# Learned estimates of DFT results for materials that may not exist (not simulated directly)

According to ML-r2SCAN+rVV10, the Al2ZnF8 (1 2 0) surface (Pc) has an ionization potential (IP) of 9.66 eV.

According to ML-r2SCAN+rVV10, the Sb2N5F11 (1 1 0) surface (C2/c) has an ionization potential (IP) of 9.91 eV.

At the ML-r²SCAN level, the (001) surface of PtSnO4 (P2/m) shows an ionization potential (IP) of 6.91 eV.

At the ML-r²SCAN level, the Zn3Si4Ag6Te12IrS (0 0 1) surface (I-42m) shows an ionization potential (IP) of 4.73 eV.

At the ML-r²SCAN level, the (001) surface of C6H5O3N (P21) shows an ionization potential (IP) of 6.19 eV.

According to ML-r2SCAN+rVV10, the TaBr2Cl2 (0 1 1) surface (Immm) has an ionization potential (IP) of 6.47 eV.

At the ML-r²SCAN level, the KGeON (1 0 0) surface (P2_12_12_1) shows an ionization potential (IP) of 3.58 eV.

According to ML-r2SCAN+rVV10, the (021) surface of CsHgSbTe3 (Cmc21) has an ionization potential (IP) of 4.36 eV.

At the ML-r²SCAN level, the (01-1) surface of LaBiSc2(BO3)4 (P-1) shows an ionization potential (IP) of 6.51 eV.

At the ML-r2SCAN+U level, the VFeLi2O4 (1 1 4) surface (I-4m2) shows an ionization potential (IP) of 3.63 eV.

At the ML-r²SCAN level, the NbPaK2O6 (1 0 0) surface (P4mm) shows an ionization potential (IP) of 4.52 eV.

According to ML-r²SCAN, the Cd2CaO3 (3 1 2) surface (Cmcm) has an ionization potential (IP) of 4.75 eV.